compound	symmetry	system	theory	remark	result
tetragonal InGaAs$_2$(001) [zincblende (100)] with a trigonal Pr$_2$O$_2$Se(01-11) overlayer	-	-	ML-r2SCAN+rVV10 with HSE06 band edges	4f levels left out	barrier height for holes going from the film to the substrate -1.37 eV
SrTm$_2$Se$_4$	R-3c, No. 167	-	ML-r2SCANh	-	static ε$_r$ 14.0
bcc Na(100)/zinc-blende AlSb(110)	-	-	ML-r2SCAN+rVV10	this method failed a lab check	interfacial work of separation 0.80 J m-2
LiCrSb$_4$O$_8$	R3m, No. 160	-	ML-HSE06	-	predicted VBM–CBM gap 2.98 eV
1L-InSe/ZrSiS	-	-	ML-r2SCAN+rVV10	-	unrelaxed work of adhesion 0.30 J m-2
Bi3InTa12O36	Cm	(010) surface	ML-r2SCAN	-	ionization energy 7.15 eV
Cr$_3$Si contact on α-Ga$_2$O$_3$(0001)	-	-	ML-r2SCAN	-	interface energy E$_{int}$ 1.05 J m-2
ZnIn15O24	R-3	O and Zn on each other's sites, charge: 0	ML-r2SCAN	-	formation energy of a close antisite pair 4.27 eV
Li$_6$O$_2$S	Fd-3m, No. 227	-	ML-r2SCAN	-	rigidity modulus 50 GPa
Cmc21 Zn2PN3(100) on F-43m AlP(100)	-	-	ML-r2SCAN+rVV10 with HSE06 band edges	-	barrier height for holes going from the film to the substrate -1.03 eV
TiSc$_2$Al	Fm-3m, No. 225	-	ML-r2SCAN	-	E$_f$ -0.24 eV atom⁻¹
MgSnN2	Pna21	Cr on Mg's site	ML-r2SCAN with HSE06 band edges	further charges may be stable	transition level ε(+1/0) measured from the VBM 2.20 eV
NaZn$_2$LuS$_4$	Pmn2$_1$, No. 31	-	ML-r2SCAN+rVV10	-	E$_f$ -1.44 eV atom⁻¹
AlBO3	R-3c	(10-14) surface	ML-r2SCAN	-	ionization energy 7.71 eV
Sc$_2$Ti$_5$O$_{13}$	P-1, No. 2	(021) surface, from the bulk band edges	ML-r2SCAN+rVV10	-	ionization energy 7.56 eV
Ga$_4$Al$_2$Te$_3$Se$_3$	R3c, No. 161	-	ML-r2SCAN	-	clamped-ion permittivity ε$_∞$ computed with the r2SCAN functional 7.35